Properties predicted by machine learning for known or invented materials:

With ML-r2SCAN with HSE06 band edges, we obtain for Cr3Ga in contact with Si(111) (remark: this method failed a lab check) an Ec − EF at the interface of 0.44 eV.
Calculations on NbAl3 in contact with AlN(0001) with ML-r2SCAN with HSE06 band edges (remark: this method failed a lab check) yield an Ec − EF at the interface of 2.92 eV.
Calculations on RhO2 on InGaAs2(110) with ML-r2SCAN with HSE06 band edges (remark: this method failed a lab check) yield an Ec − EF at the interface of 0.24 eV.
Calculations on AuCu3 in contact with 6H-SiC(0001) with ML-r2SCAN with HSE06 band edges (remark: this method failed a lab check) yield an Ec − EF at the interface of 1.37 eV.
With ML-r2SCAN with HSE06 band edges, we obtain for Pd2Ge in contact with GaN(0001) (remark: this method failed a lab check) an Ec − EF at the interface of 1.15 eV.
With ML-r2SCAN with HSE06 band edges, we obtain for NbB in contact with CdSe(000-1) (remark: this method failed a lab check) an Ec − EF at the interface of 0.15 eV.
With ML-r2SCAN with HSE06 band edges, we obtain for Sc3RuC4 in contact with H-terminated diamond(111) (remark: this method failed a lab check) an Ec − EF at the interface of 4.55 eV.
With ML-r2SCAN with HSE06 band edges, we obtain for YSb in contact with GaN(0001) (remark: this method failed a lab check) an Ec − EF at the interface of 0.78 eV.
Calculations on PdGa on AlN(000-1) with ML-r2SCAN with HSE06 band edges (remark: this method failed a lab check) yield an Ec − EF at the interface of 3.17 eV.
With ML-r2SCAN with HSE06 band edges, we obtain for AuCu3 in contact with CdTe(110) (remark: this method failed a lab check) an Ec − EF at the interface of 0.23 eV.
Calculations on Zr2Rh in contact with GaN(0001) with ML-r2SCAN with HSE06 band edges (remark: this method failed a lab check) yield an Ec − EF at the interface of 0.79 eV.
With ML-r2SCAN with HSE06 band edges, we obtain for PtZn in contact with InGaAs2(001) (remark: this method failed a lab check) an Ec − EF at the interface of -0.05 eV.
With ML-r2SCAN with HSE06 band edges, we obtain for Os in contact with AlGaN2(10-10) (remark: this method failed a lab check) an Ec − EF at the interface of 2.19 eV.
Calculations on Ni3Si on O-terminated diamond(111) with ML-r2SCAN with HSE06 band edges (remark: this method failed a lab check) yield an Ec − EF at the interface of 3.78 eV.
Calculations on Hf5Si3 in contact with Si(111), with segregated P with ML-r2SCAN with HSE06 band edges (remark: this method failed a lab check) yield an Ec − EF at the interface of 0.41 eV.
With ML-r2SCAN with HSE06 band edges, we obtain for NbIr on Ge(001) (remark: this method failed a lab check) an Ec − EF at the interface of 0.51 eV.